Estimates for ideal, clean interfaces

{"compound": "NiAl(110) on ScN(001) (rock salt structure)", "method": "ML-predicted r²SCAN+rVV10", "remark": "this method failed its lab check", "ideal work of separation [J/m²]": 1.2}
{"compound": "hexagonal TaB2(10-12)/tetragonal Y2BiO2(001) interface", "method": "ML-predicted r²SCAN+rVV10", "ideal work of separation [J/m²]": 2.7}
{"compound": "fcc Ac(111)/rhombohedral Bi2Te3(0001) interface", "method": "ML-predicted r²SCAN+rVV10", "remark": "this method failed a lab check: work of separation", "ideal work of separation [J/m²]": 1.3}
{"compound": "I4/m Ti5Se4(100) on I4/mmm WSi2(001)", "method": "ML-predicted r²SCAN+rVV10", "ideal work of separation [J/m²]": 1.2}
{"compound": "Pa-3 PtP2(110) on P21/c SrNb2O6(010)", "method": "ML-predicted r²SCAN+rVV10", "ideal work of separation [J/m²]": 0.9}
{"compound": "cubic Ta3Al2C(100)/tetragonal Ba2HfS4(001) interface", "method": "ML-predicted r²SCAN+rVV10", "remark": "this method failed a lab check: work of separation", "ideal work of separation [J/m²]": 1.7}
{"compound": "P4/mmm FePt(100) on I4/mcm Ta2B(211)", "method": "ML-predicted r²SCAN+rVV10", "ideal work of separation [J/m²]": 5}
{"compound": "cubic RuSi(100)/cubic CdTe(100) interface", "method": "ML-predicted r²SCAN+rVV10", "ideal work of separation [J/m²]": 1.3}
{"compound": "I41md TaP(103) on Pm-3m KHgF3(100)", "method": "ML-predicted r²SCAN+rVV10", "remark": "this method failed a lab check: work of separation", "ideal work of separation [J/m²]": 2}
{"compound": "bcc Mo(111)/cubic AlP(111)A interface", "method": "ML-predicted r²SCAN+rVV10", "remark": "this method failed a lab check: work of separation", "ideal work of separation [J/m²]": 3.6}
{"compound": "MoSi2-type TaNi2(001)/CrB-type TaB(001) interface", "method": "ML-predicted r²SCAN+rVV10", "ideal work of separation [J/m²]": 5.3}
{"compound": "bcc Cs(110)/orthorhombic BaH2(001) interface", "method": "ML-predicted r²SCAN+rVV10", "remark": "this method failed a lab check: work of separation", "ideal work of separation [J/m²]": 0.3}
{"compound": "orthorhombic RuB2(110)/orthorhombic Bi2SiO5(110) interface", "method": "ML-predicted r²SCAN+rVV10", "remark": "this method failed a lab check: work of separation", "ideal work of separation [J/m²]": 1.8}
{"compound": "Im-3m Nb(110) on Pnnm RuP2(101)", "method": "ML-predicted r²SCAN+rVV10", "remark": "this method failed a lab check: work of separation", "ideal work of separation [J/m²]": 4.4}
{"compound": "hexagonal Zr(10-11)/cubic CeO2(111) interface", "method": "ML-predicted r²SCAN+rVV10", "remark": "this method failed a lab check: work of separation", "ideal work of separation [J/m²]": 3.2}
{"compound": "rhombohedral TlErS2(0001)/cubic CuCl(111)A interface", "method": "ML-predicted r²SCAN+rVV10", "ideal work of separation [J/m²]": 0.3}